compound; space group; case; theory; remark; Ec − ε(1+/0) [eV]
Mg2SiO4; Pnma, #62; Si-on-Mg antisite defect; ML-HSE06; further charges may be stable; 1.8
Zn2CoO2N; Cmc2_1, #36; Zn-site Tm; ML-HSE06; "further charges may be stable; 4f levels left out"; 0.2
MgCd3S4; P-43m, #215; Cd-site Eu; ML-r2SCAN+rVV10 with HSE06 band edges; further charges may be stable; 1.8
Ba3Sr3Sb2N2; P63/mmc; O on Sb's site; ML-r2SCAN+rVV10 with HSE06 band edges; further charges may be stable; 0.5
HgMgTeO; R3m, #160; Mg-site In; ML-HSE06; further charges may be stable; 0.0
Cd3TiO5; P3112; interstitial O; ML-DD-RSH-CAM; further charges may be stable; 1.9
ScSiTe3; P-31m; I on Te's site; ML-HSE06; further charges may be stable; 0.0
Mg2InPN4; Pmn2_1, #31; Mg-site Mn; ML-r2SCAN with HSE06 band edges; further charges may be stable; 2.3
C5H11NO5; Cc; O vacancy; ML-HSE06; further charges may be stable; 4.9
PbO; P4/nmm, #129; Pb-site Al; ML-HSE06; further charges may be stable; 0.1
CaLaAgTe3; P21/m; Sr on Ag's site; ML-r2SCAN+rVV10 with HSE06 band edges; further charges may be stable; 0.0
AgCd2InSe4; I-42m, #121; In-site Sn; ML-r2SCAN+rVV10 with HSE06 band edges; further charges may be stable; 0.0
Cs3PdH5; P4/mbm, #127; Pd interstitial; ML-HSE06; further charges may be stable; 2.4
Cu2MoS4; P-42m; interstitial H; ML-DD-RSH-CAM; further charges may be stable; 1.1
Si; P6_3/mmc, #194; substitutional P impurity; ML-HSE06; further charges may be stable; 0.0
GaAlP2; P-4m2; Si on Ga's site; ML-r2SCAN with HSE06 band edges; further charges may be stable; 0.1